Estimates for ideal, clean interfaces

BiSe2(100) covered by TbAs(100) / estimated r²SCAN+rVV10 (remark: this method failed a lab check: work of separation) / work of separation: 0.91 J/m2
Ni3C(01-12) covered by Hf3AlN(001) / estimated r²SCAN+rVV10 / work of separation: 4.44 J/m2